Neural-network predictions (not calculations):

C₆H₁₅Cl₂N (space group No. 2) by ML-r2SCAN + SOC → conduction-band spin-splitting coefficient α 0.0000 eV Å
Sn2PdZn3Ga4 (space group I-4m2) by ML-r²SCAN → ε_2 at 0.75 eV excluding the intraband (Drude) term 93